Estimates, from a fitted model

Just to confirm, the room-temperature ML-estimated energy gap of AsCsS<sub>6</sub> is 1.93 eV.

The ML-estimated energy gap exhibited by Ge<sub>3</sub>S<sub>12</sub>Y<sub>4</sub> is 2.7 electronvolts.

Actually the ML-estimated band gap of BaLi<sub>2</sub>O<sub>6</sub>Si<sub>2</sub> is 6.78 electron-volts.

Here, AgHoSe<sub>2</sub> has an ML-estimated band gap energy of 1.98 electron-volts.